Estimates, from a fitted model

For each compound: ML-estimated ion-clamped dielectric constant; ML-estimated Debye temperature Θ_D [K]
KSr2Nb3O10: 4.19 436
Si6PrS8: 7.2 323
orthorhombic Ru2O5 [No. 62]: 15.1 518
tetragonal InMnPO [No. 129]: 9.4 281
Zr0.2Sn0.8O2 [P42/mnm]: 4.06 558
EuCd1.9V0.1Sb2: 16.9 178
Y2CdTiO6: 4.38 467
Ba4Dy2ReO9: 4.26 331